Estimates, from a fitted model

# ML-estimated lattice thermal conductivity [W/(m K)]
Cs2ZrO3, 1.35
Dy3In0.5GeS6.92Te0.08, 1.05
FeCuSb6, 2.47
K2CuAs, 1.15
La2Eu3S2, 2.11
CuEuSi, 5.7
MgAuAs [Pnma, no. 62], 1.49
Ge0.9494Sn0.0606Te, 1.53
SrMg2P2, 6.4
DyMo6O8, 5.7
ReTeSe, 10.1
Sn5MnTl4Cu2, 0.90
CuIn0.29Al0.71Te2 [I-42d], 4.04
AlPdTe2, 3.07
CoP2.04As0.96, 24.8
Ho6MnSb15 [Imm2], 1.27
Bi0.85Sb1.15Te3, 1.11
Rb3Tb2InS6, 1.64
Tm0.0188Yb0.9212Ru4Sb12.07, 1.50
Ag3RbS3, 0.53
KSrAs, 1.47
Cu0.01Bi2Te2.66Se0.34, 0.80
CdIn7TeAs7, 4.74
MgSnP2, 14.3